# ML estimates for possibly hypothetical materials

| Formula | Theory | Remark | Estimated Tauc gap [eV] |
|---|---|---|---|
| non-crystalline Ge0.81Nb0.19O2.095 | ML-r2SCAN with HSE06's shift | a learned potential made the glass; this method failed a lab check | 4.9 |
| amorphous Ba68B32 oxide | ML-r2SCAN with HSE06's shift | a learned potential made the glass; this method failed a lab check | 4.5 |
| non-crystalline As23Ge52Sb4Te21 | ML-r2SCAN with HSE06's shift | a learned potential made the glass; this method failed a lab check | 0.3 |
| non-crystalline Ge71Sb29 | ML-r2SCAN with HSE06's shift | a learned potential made the glass; this method failed a lab check | 0.3 |
| non-crystalline La0.97Al0.03OxNy (N/(N+O) = 0.15) | ML-r2SCAN with HSE06's shift | a learned potential made the glass; this method failed a lab check | 3.1 |
| non-crystalline Hf0.31La0.31Al0.3Ti0.08O1.695 | ML-r2SCAN with HSE06's shift | a learned potential made the glass; this method failed a lab check | 4.7 |
| amorphous Si65Al35 oxynitride with 11% N | ML-r2SCAN with HSE06's shift | a learned potential made the glass; this method failed a lab check | 6.1 |
| non-crystalline Ge20In17Se63 | ML-r2SCAN with HSE06's shift | a learned potential made the glass; this method failed a lab check | 1.5 |